Output of a DFT surrogate for materials that may not exist (not simulated directly):

Calculations on Zn<sub>7</sub>Al<sub>22</sub>O<sub>40</sub> (space group C2) with ML-r2SCAN shifted to the HSE06 gap yield a zero-frequency electronic refractive index of 1.72.
Calculations on RaMgPdPtBr12 (space group C2221) with ML-r2SCAN+rVV10 shifted to the HSE06 gap yield a zero-frequency electronic refractive index of 2.40.